These calculated values have been blurred a little, so none is exact.

Q: What is the approximate r²SCAN (Ansatz, on a learned potential's structure, mesh ang: 24) E<sub>seg</sub> per defect for a Σ11(113) grain boundary in Rh with B for its tight atom? A: about -0.47 eV.
With the approximate HSE06 functional, the E<sub>b</sub> (energy released on pairing) for S<sub>P</sub><sup>+</sup> + H<sub>i</sub><sup>+</sup> -> (S<sub>P</sub>–H<sub>i</sub>)<sup>2+</sup> for a S-on-P substitution neighboring an interstitial H atom (S<sub>P</sub>–H<sub>i</sub>) in zinc-blende indium monophosphide (F-43m, no. 216) works out to about -0.50 eV.
For the interfacial segregation energy relative to bulk In<sub>0.5</sub>Ga<sub>0.5</sub>As of Cu_i at the In<sub>0.5</sub>Ga<sub>0.5</sub>As/InP(001) heterointerface (areal density 0.72 × 10¹⁴ cm⁻²), approximate r²SCAN yields about 0.0 eV.
Estimated (0/-) CTL above the VBM for a W-on-In substitution neighboring a vacancy on the In sublattice (W<sub>In</sub>–V<sub>In</sub>) in InGaZnO<sub>4</sub> (indium gallium zinc oxide) (P2/m, no. 10, atomically ordered alloy) (approximate r²SCAN): 2.03 eV.
The metastable (0/-) CTL below the CBM that approximate HSE06 assigns to a Mg-on-Hf substitution neighboring a Ta-on-Hf substitution (Mg<sub>Hf</sub>–Ta<sub>Hf</sub>) in monoclinic hafnium dioxide is 4.3 eV.
Approximate HSE06 predicts the E<sub>b</sub> (energy released on pairing) for neutral pair from neutral constituents for Ge on Si's site next to a vacancy of Si in beta-Si3N4 (P63/m) (remark: Ge_Si–v_Si can rearrange into a lower defect; v_Si can rearrange into a lower defect) to be -0.2 eV.
For an In-on-Hf substitution neighboring a Ta-on-Hf substitution (In<sub>Hf</sub>–Ta<sub>Hf</sub>) in monoclinic hafnium dioxide, the E<sub>b</sub> (energy released on pairing) for In<sub>Hf</sub><sup>-</sup> + Ta<sub>Hf</sub><sup>-</sup> -> (In<sub>Hf</sub>–Ta<sub>Hf</sub>)<sup>2-</sup> at the approximate PBE0 level of theory is about 0.16 eV.
What does approximate HSE06 give for the highest saddle-point energy for solute jumps of V<sub>Si</sub>-mediated Te<sub>Si</sub> diffusion in 4H-carborundum (P6<sub>3</sub>mc, no. 186, q = -2)? about 2.5 eV.
If approximate HSE06 is used for In<sub>i</sub> migration in monoclinic hafnium dioxide (P2<sub>1</sub>/c, no. 14, q = +1), the resulting migration barrier in the (1 0 0) plane is about 2.4 eV.
The approximate HSE06 value of the E<sub>b</sub> (energy released on pairing) for neutral pair from neutral constituents for a N-on-O substitution neighboring a Zn-on-Cu substitution (N<sub>O</sub>–Zn<sub>Cu</sub>) in cuprite dicopper oxide is about 1.66 eV.
Q: What is the approximate HSE06 with spin–orbit coupling band offset CBM(In<sub>0.375</sub>Al<sub>0.3125</sub>Ga<sub>0.3125</sub>As) − CBM(InP) for InP/In0.375Al0.3125Ga0.3125As on InP(001)? A: 0.0 eV.
For the 3D migration energy E<sub>m</sub> (upper bound) of V<sub>Y</sub>-mediated Mg<sub>Y</sub> diffusion in rhombohedral yttrium oxide fluoride (R-3m, no. 166, q = -4) (remark: 1 of the search's elastic bands or relaxations gave no result, which could hide a lower path; The guest and the vacancy have formal charges of one sign, so they may repel, and be kept together only by the definition), approximate r²SCAN yields 3.6 eV.
The electron barrier height obtained with approximate r²SCAN+rVV10 with HSE06 band edges for AuSn<sub>4</sub>(001) [Ccce]/Ca<sub>2</sub>SnO<sub>4</sub>(010) [Pbam] (remark: this method failed a lab check: a barrier's change between two metals on one substrate) is 1.9 eV.
Approximate HSE06 puts the metastable (2-/3-) CTL below the CBM for a Hf-on-Ge substitution neighboring a vacancy on the Ge sublattice (Hf<sub>Ge</sub>–V<sub>Ge</sub>) in α-quartz germanium oxide (remark: Hf_Ge–v_Ge(-2) can rearrange into a lower defect) at about 0.7 eV.
As for Mg on In's site next to Mg on In's site in zinc-blende InP (F-43m) (remark: the host may rearrange around Mg_In–Mg_In(0)), the E<sub>b</sub> (energy released on pairing) for neutral pair from neutral constituents with approximate HSE06 comes out at 0.20 eV.
